Estimated by a model fitted to DFT

| Compound | Functional | Remark | W_sep [J/m²] |
|---|---|---|---|
| Zr₅Si₃ (101̄0) deposited on Na₂S₅ (110) | estimated r2SCAN+rVV10 | this method failed a lab check: work of separation | 3.58 |
| LaNi₂ (111) deposited on Na₂S (111) | estimated r2SCAN+rVV10 | this method failed a lab check: work of separation | 0.47 |
| CaMg₂As₂ (101̄1) deposited on AgAlSe₂ (110) | estimated r2SCAN+rVV10 | - | 0.59 |
| CuPd (110) in contact with TaSi₂ (101̄1) | estimated r2SCAN+rVV10 | this method has passed no lab check, and failed one on pairs that react | 3.95 |